Surrogate-model predictions

crystal & method & remark & work of separation W_sep [J/m^2] \\
\hline
CuAu (101) deposited on ZrO2 (110) (polar orthorhombic hafnia type) & ML-predicted r2SCAN+rVV10 & this method failed a lab check: a work of adhesion's change between two substrates & 1.2 \\
NbB (010) grown on Mo3Al2C (110) & ML-predicted r2SCAN+rVV10 & - & 4.6 \\
HfN (100) grown on YCuS2 (100) & ML-predicted r2SCAN+rVV10 & this method failed a lab check: work of separation & 1.1 \\
SrAg5 (0001) grown on AuSn4 (001) & ML-predicted r2SCAN+rVV10 & - & 1.4 \\
AuSn (0001) grown on PtSb (10-10) & ML-predicted r2SCAN+rVV10 & - & 1.5 \\
Mo (110) grown on RbI (100) & ML-predicted r2SCAN+rVV10 & this method failed a lab check: work of separation & 0.5 \\
Fm-3m Th(111) on Pnma Fe3C(110) & ML-predicted r2SCAN+rVV10 & - & 3.4 \\
Ti2N (111) grown on NiS (02-21) & ML-predicted r2SCAN+rVV10 & - & 4.1 \\